Rough figures, taken from calculations and perturbed at random

Task: estimate the approximate HSE06 result for C on O's site next to Mg on Zr's site in monoclinic ZrO2.
Answer: location of ε(+4/+2) above the valence band edge 2.43 eV